PdSiSe3 (#128)
functional: ML-r²SCAN
electronic permittivity by r2SCAN: 7.51

C10H6F4O4 (#14)
functional: ML-HSE06
electronic permittivity: 2.58

Mn2GeSe4 (#82)
functional: ML-r²SCAN and r²SCAN+rVV10
electronic permittivity: 6.92

PbMoO3(SeO3) (P-1)
functional: ML-r²SCANh
electronic permittivity: 4.46

K2TiGe3O9 (P63/m)
functional: ML-HSE06
electronic permittivity: 3.09

PbTaO2N (P1)
functional: ML-r²SCAN
electronic permittivity: 7.20

Nd2Hf2O7 pyrochlore
functional: ML-HSE06
electronic permittivity: 4.04

BaTiN2 (#14)
functional: ML-r²SCAN
electronic permittivity by r2SCAN: 6.88

Bi6Si10O29 (#5)
functional: ML-r²SCAN
electronic permittivity: 3.30

SrTi8Zn7Ga8N24 (#2)
functional: ML-r²SCAN
electronic permittivity by r2SCAN: 6.46

Li6Ca3MgP2N8 (#2)
functional: ML-r²SCAN
electronic permittivity: 4.47

Y2PdBiSb (#122)
functional: ML-r²SCAN and r²SCAN+rVV10
electronic permittivity: 18.9

Ba3NaLi5Bi4 (#164)
functional: ML-r²SCAN and r²SCAN+rVV10
electronic permittivity: 9.7

Sr3Nb2O8 (#166)
functional: ML-r²SCAN
electronic permittivity by r2SCAN: 3.44

Gd3GaS6 (#36)
functional: ML-HSE06, on the structure from r²SCAN
electronic permittivity in HSE06: 5.77

AgCu2TaS4 (P-42m)
functional: ML-HSE06
electronic permittivity: 4.88

Cd3Fe9Si2GeN15 (#20)
functional: ML-r²SCAN
electronic permittivity by r2SCAN: 9.7

Mg2Ga2O5 (#12)
functional: ML-HSE06
electronic permittivity: 3.24

KRb4Pa2AgF16 (Cc)
functional: ML-r²SCAN
electronic permittivity: 2.31

NiBi2VO6 (#1)
functional: ML-HSE06
electronic permittivity: 5.79

Fe2Se2Te (#44)
functional: ML-HSE06
electronic permittivity: 10.0

Dy2Ge2O7 (Pnma)
functional: ML-HSE06, on the structure from r²SCAN
electronic permittivity: 3.43

K4MgSi2Se6 (#5)
functional: ML-HSE06
electronic permittivity: 4.09

CsNa2Fe3P6O21 (#7)
functional: ML-HSE06
electronic permittivity: 2.82

C7H7NO5U (P-1)
functional: ML-r²SCAN
electronic permittivity: 3.05

HgZn2Be2S5 (#4)
functional: ML-r²SCAN
electronic permittivity by r2SCAN: 5.71

TlGaS2 (#15)
functional: ML-r²SCAN
electronic permittivity: 6.44

LaOBr (#129)
functional: ML-HSE06
electronic permittivity: 4.12

BaNbNiPO7 (I-4m2)
functional: ML-HSE06
electronic permittivity: 3.52

MnIn2Se3S (#1)
functional: ML-r²SCAN
electronic permittivity: 6.30

SnTeSe (#14)
functional: ML-r²SCAN
electronic permittivity by r2SCAN: 8.3

Tb3CuSnS7 (#173)
functional: ML-r²SCAN
electronic permittivity: 7.12